Surrogate-model predictions

With ML-r2SCAN+rVV10, we obtain for thortveitite-type Sc₂Si₂O₇ (110) with a Ni (001) overlayer (remark: this method failed a lab check: a work of adhesion's change between two substrates) a work of separation (WoS) of 1.21 J m⁻².